None of the values below was calculated or measured; each is a machine-learned estimate of what the named method would yield. Some random noise has been added.

[ML-estimated HSE] The complex binding energy for neutral pair from neutral constituents (positive = bound) for a vacancy of O next to Bi on O's site in HfSiO4 (I41/amd) is about 3.8 eV.
Turning to the complex formed by Cl replacing O and Ni in an interstitial position in rutile (TiO2), the ML-estimated HSE association energy (neutral defects, isolated defects minus complex) amounts to -0.8 eV.
The ML-estimated HSE pair stabilization energy (energy saved by combining two neutral defects into a neutral complex) for the first-neighbour pair formed by Cl occupying one Se site and the C adatom in ML MoSe2 is -0.01 eV.
Based on ML-estimated HSE, the binding energy (positive if they attract) (between neutral defects) for interstitial Ag next to interstitial Pd in α-Al2O3 (R-3c) is estimated at about 1.5 eV.
If you need the E$_b$ for neutral defects (positive = bound) for a N–vacancy defect pair (N$_{i}$–V$_{Ga}$) in CuAu-type InGaAs$_2$ (compositionally ordered alloy), ML-estimated HSE gives about 1.8 eV.
Next is a vacancy–Ni defect pair (V_Si–Ni_i) in zircon (ZrSiO4), where ML-estimated HSE puts the binding energy (positive if they attract) (between neutral defects) at 10.20 eV.
ML-estimated HSE binding energy (positive if they attract) (between neutral defects) for Br on O's site next to interstitial Cu in wurtzite ZnO (P63mc): -0.2 eV.
Evaluating the complex binding energy (positive = bound) for neutral defects for a zirconium interstitial defect paired with a sulfur interstitial defect in wurtzite BeO (P63mc) with ML-estimated HSE gives about 6.3 eV.
With exchange and correlation described by ML-estimated HSE, the pair binding energy (neutral defects, positive means attraction) for an Al–vacancy defect pair (Al$_{i}$–V$_{In}$) in CuAu-I ordered In$_{0.5}$Ga$_{0.5}$As (No. 115, modeled as an ordered alloy) is about 4.31 eV.
Our ML-estimated HSE estimate of the binding energy E_b (energy released on pairing) for neutral defects for the Cr(Si)–Feᵢ pair in zirconium silicate (I4₁/amd) is 4.3 eV.
Entry for Ta on Mo's site next to interstitial S in 2H-MoS2 (P63/mmc): ML-estimated HSE binding energy (positive if they attract) (between neutral defects) = 0.2 eV.
For the binding energy E_b (neutral pair from neutral constituents, > 0 is attractive) of a vacancy of Si next to Bi on Zr's site in ZrSiO4 (I41/amd), ML-estimated HSE yields 4.02 eV.
With the ML-estimated HSE functional, the binding energy Eb (positive = bound) for neutral pair from neutral constituents for C on Se's site next to Sc on W's site in 2H-WSe2 (P63/mmc) works out to 0.6 eV.
